Approximate values from a learned model (not simulated directly).

## SnO₂ (space group Pnma), O vacancy (V_O) diffusion, ion charge: -1, path: the easiest
ML-HSE06 on a learned potential's paths results
migration barrier: 1.0 eV

## ZnHf₂N (space group P6₃/mmc), N vacancy (V_N) diffusion, path: the easiest
ML-r²SCAN on a learned potential's paths results
migration barrier: 2.9 eV

## Mo₂Bi₆TeO₁₈ (space group Pc), Bi interstitial migration, ion charge: 1, path: the easiest
ML-r²SCAN on a learned potential's paths results
migration barrier: 0.8 eV

## Cu2MgGeSe4 (space group I-4), Ge migration by the interstitial mechanism, charge: 1, path: the easiest
ML-r²SCAN on a learned potential's paths results
migration barrier: 0.6 eV

## Mg2Fe(PO4)2 (space group P21/c), Mg migration by the vacancy mechanism, charge: 2, path: the easiest
ML-HSE06 on a learned potential's paths results
migration barrier: 1.8 eV

## Na₃SiS₃ (space group P2₁/c), Na interstitial migration, ion charge: 2, path: the easiest
ML-r²SCAN on a learned potential's paths results
migration barrier: 0.2 eV

## SrPd₅S (space group P4/mmm), S interstitial migration, path: the easiest
ML-r²SCAN on a learned potential's paths results
migration barrier: 1.3 eV

## Ag₃AsS₄ (space group Pmn2₁), Ag vacancy (V_Ag) diffusion, ion charge: 1, path: the easiest
ML-r²SCAN on a learned potential's paths results
migration barrier: 0.3 eV

## InIrSb (space group F-43m), Ir vacancy (V_Ir) diffusion, path: the easiest
ML-r²SCAN on a learned potential's paths results
migration barrier: 2.4 eV

## BeHgTe₂ (space group P-4m2), Be vacancy (V_Be) diffusion, ion charge: 2, path: the easiest
ML-HSE06 on a learned potential's paths results
migration barrier: 1.4 eV

## ZnGeAs₂ (space group I-42d), Zn interstitial migration, ion charge: 2, path: the easiest
ML-HSE06 on a learned potential's paths results
migration barrier: 0.4 eV

## monoclinic HfF₄, Hf interstitial migration, ion charge: 2, path: the easiest
ML-HSE06 on a learned potential's paths results
migration barrier: 2.2 eV

## Cs3NaSe2 (space group Ibam), Na migration by the interstitial mechanism, charge: 1, path: the easiest
ML-HSE06 on a learned potential's paths results
migration barrier: 0.3 eV

## HgTe (space group F-43m), Te vacancy (V_Te) diffusion, ion charge: -2, path: the easiest
ML-HSE06 on a learned potential's paths results
migration barrier: 1.0 eV

## Ba₂Zr₂Al₃Ge₄Ir₄ (space group Cmcm), Ge interstitial migration, path: the easiest
ML-r²SCAN on a learned potential's paths results
migration barrier: 0.8 eV

## Ag5Zn2F12 (space group C2/m), F migration by the vacancy mechanism, charge: -1, path: the easiest
ML-HSE06 on a learned potential's paths results
migration barrier: 0.3 eV

## Tb2MgZrTiO8 (space group F-43m), Mg migration by the interstitial mechanism, charge: 2, path: the easiest
ML-HSE06 on a learned potential's paths results
migration barrier: 1.0 eV

## CuBa₂NaO₄ (space group P4/mmm), Ba vacancy (V_Ba) diffusion, ion charge: 2, path: the easiest
ML-HSE06 on a learned potential's paths results
migration barrier: 1.6 eV

## FeMgLiF₆ (space group P321), Li interstitial migration, ion charge: 1, path: the easiest
ML-HSE06 on a learned potential's paths results
migration barrier: 0.3 eV

## Y₂Te₂S (space group Pbcn), Te vacancy (V_Te) diffusion, ion charge: 2, path: the easiest
ML-HSE06 on a learned potential's paths results
migration barrier: 1.3 eV

## Zn₈Se₇S (space group F-43m), Zn interstitial migration, ion charge: 2, path: the easiest
ML-r²SCAN on a learned potential's paths results
migration barrier: 0.6 eV

## GaInAg₂S₄ (space group I-42m), S interstitial migration, path: the easiest
ML-r²SCAN+rVV10 on a learned potential's paths results
migration barrier: 0.5 eV

## SrCa8As6 (space group R-3), As migration by the vacancy mechanism, charge: -3, path: the easiest
ML-r²SCAN+rVV10 on a learned potential's paths results
migration barrier: 1.5 eV

## AgRhDy₂ (space group P2₁/m), Dy vacancy (V_Dy) diffusion, path: the easiest
ML-r²SCAN on a learned potential's paths results
migration barrier: 1.0 eV

## V₂Ca₂O₇ (space group P-6m2), Ca vacancy (Vac_Ca) diffusion, ion charge: 2, path: the easiest
ML-HSE06 on a learned potential's paths results
migration barrier: 1.1 eV

## Li₂Rb₂TeS (space group C222), Li interstitial migration, ion charge: 1, path: the easiest
ML-r²SCAN+rVV10 on a learned potential's paths results
migration barrier: 0.3 eV

## Al₃TlP₄ (space group P-43m), Al interstitial migration, ion charge: 3, path: the easiest
ML-r²SCAN on a learned potential's paths results
migration barrier: 1.6 eV

## CaFe2O4-type Y₂SrO₄, O vacancy (V_O) diffusion, ion charge: -2, path: the easiest
ML-HSE06 on a learned potential's paths results
migration barrier: 0.6 eV

## Hf₂ZnO₅ (space group P2₁/c), O vacancy (V_O) diffusion, ion charge: -2, path: the easiest
ML-r²SCAN on a learned potential's paths results
migration barrier: 0.7 eV

## wurtzite-derived WZn₃N₄, Zn interstitial migration, ion charge: 2, path: the easiest
ML-r²SCAN on a learned potential's paths results
migration barrier: 0.2 eV

## MoSn₇O₁₆ (space group C2), Sn vacancy (V_Sn) diffusion, ion charge: 2, path: the easiest
ML-HSE06 on a learned potential's paths results
migration barrier: 2.5 eV

## Ag2Pt3S4 (space group P-421m), S migration by the interstitial mechanism, path: the easiest
ML-HSE06 on a learned potential's paths results
migration barrier: 0.7 eV